Crystal  Space group  Functional  r2SCAN electronic dielectric constant
BaCdHgMgO$_{4}$  #166  ML-DFT (r2SCAN)  4.26